These calculated values have been blurred a little, so none is exact

| Compound | Space group | Case | Functional | Remark | Result |
|---|---|---|---|---|---|
| GaN (gallium mononitride) | - | Mn_Ga-Li_Ga complex | approximate DFT-HSE06 | - | (−/2−) defect level above the top of the valence band 1.62 eV |
| monoclinic hafnium(IV) oxide | - | Sn_Hf-Lu_Hf complex | approximate DFT-HSE06 | - | (+/0) defect level below the bottom of the conduction band 5.47 eV |
| 4H-carborundum | - | H_i-O_C complex | approximate DFT-HSE06 | - | E_bind (O_C⁰ + H_i⁻ → (O_C–H_i)⁻, positive = bound) 0.27 eV |
| Si (elemental silicon) | - | migration of the Fe interstitial, singly positive, unpaired electrons: 3 | approximate DFT-r2SCAN | The lowest form's or the saddle's largest moves, in the smaller cell and then in HSE06, add up to over 0.8 Å, so HSE06's value is less sure | Em (3D) 0.44 eV |
| α-quartz silicon(IV) oxide | - | V_Si-Hf_Si complex | approximate DFT-HSE06 | Hf_Si–v_Si can rearrange into a lower defect | E_bind (neutral pair from neutral constituents, positive = bound) 1.92 eV |
| AlN (aluminium nitride) | - | Zr_Al-Zr_Al complex | approximate DFT-HSE06 | - | (2+/+) defect level above the top of the valence band 3.43 eV |
| GaAs (gallium monoarsenide) | - | Cu_Ga-Be_Ga complex | approximate DFT-HSE06 | - | E_bind (Be_Ga⁻ + Cu_Ga⁰ → (Be_Ga–Cu_Ga)⁻, positive = bound) -0.13 eV |
| α-aluminum(III) oxide | - | V_Al-C_Al complex | approximate DFT-HSE06 | C_Al–v_Al(-4) may not be converged; v_Al can rearrange into a lower defect | E_bind (C_Al⁻ + V_Al³⁻ → (C_Al–V_Al)⁴⁻, positive = bound) 0.07 eV |
| ordered Hf0.5Zr0.5O2 | #7 | V_Zr-V_O complex, alloy with ordered site occupancy | approximate DFT-HSE06 | - | (2−/3−) defect level above the top of the valence band 5 eV |
| monoclinic zirconium(IV) oxide | - | O_i-Ta_Zr complex | approximate DFT-HSE06 | - | E_bind (Ta_Zr⁺ + O_i²⁻ → (Ta_Zr–O_i)⁻, positive = bound) -0.02 eV |
| β-Ga2O3 | C2/m | vacancy of Ga next to interstitial H | approximate DFT-HSE06 | v_Ga–H_i(+2) can rearrange into a lower defect; the host may rearrange around v_Ga–H_i(+2); v_Ga–H_i can rearrange into a lower defect; v_Ga(+1) can rearrange into a lower defect; the host may rearrange around v_Ga(+1); v_Ga can rearrange into a lower defect | E_bind (V_Ga⁺ + H_i⁺ → (V_Ga–H_i)²⁺, positive = bound) 0.84 eV |